Within ML-r2SCAN meta-GGA, ordered Sn0.5Ge0.5HgSb0.25As0.25P1.5 [No. 2] is found to have an orientation-averaged linear expansion coefficient α(300 K) of 9.2 ppm/°C.